Machine-learning estimates, not calculations

{"formula": "SiC", "sg": "F-43m", "case": "migration of interstitial sulfur, 3C, charge +1", "xc": "ML-estimated HSE06", "energy barrier for diffusion (excluding formation) [eV]": 1.83}
{"formula": "ZnS", "sg": "F-43m", "case": "Ge migration by the vacancy mechanism, zinc-blende, on Zn's site, paired with a vacancy of Zn, charge 0", "xc": "ML-r2SCAN", "diffusion barrier [eV]": 1.8}
{"formula": "InP", "sg": "F-43m", "case": "vanadium migration by the interstitial mechanism, zinc-blende, charge +2", "xc": "surrogate r²SCAN", "migration barrier [eV]": 1.4}
{"formula": "rutile tin dioxide", "sg": "P4_2/mnm", "case": "interstitial vanadium diffusion, +2 charge state", "xc": "ML-HSE06", "migration barrier [eV]": 0.95}
{"formula": "GaAs", "sg": "F-43m", "case": "W_i [+1], zinc-blende", "xc": "ML-estimated r2SCAN", "activation energy for migration [eV]": 1.11}
{"formula": "SiO2", "sg": "P3221", "case": "Zr(i)^+1, α-quartz", "xc": "ML-r2SCAN", "migration barrier [eV]": 0.53}
{"formula": "YF3", "sg": "Pnma", "case": "N_F + V_F complex [-1], orthorhombic", "xc": "ML-predicted r2SCAN", "migration barrier [eV]": 0.91}
{"formula": "HfO2", "sg": "Pca21", "case": "N interstitial [+5], polar orthorhombic", "xc": "surrogate HSE06", "rate-limiting migration barrier [eV]": 1.04}
{"formula": "ZnSe", "case": "interstitial Nb in charge state +2, zinc-blende", "xc": "ML-HSE06", "rate-limiting migration barrier [eV]": 1.34}
{"formula": "BeO", "sg": "P63mc", "case": "interstitial N atom carrying total charge 0, wurtzite", "xc": "ML-estimated r2SCAN", "migration energy [eV]": 1.82}
{"formula": "GeO2", "case": "C on interstitial sites in the 0 charge state, α-quartz", "xc": "ML-estimated r2SCAN", "energy barrier for diffusion (excluding formation) [eV]": 2.38}
{"formula": "Si", "sg": "Fd-3m", "case": "Lu on interstitial sites with charge +3, diamond-cubic", "xc": "surrogate HSE06", "migration barrier [eV]": 1.54}
{"formula": "WSe2", "case": "-1 state of B(i), bulk 2H", "xc": "ML-r2SCAN", "migration barrier [eV]": 1.25}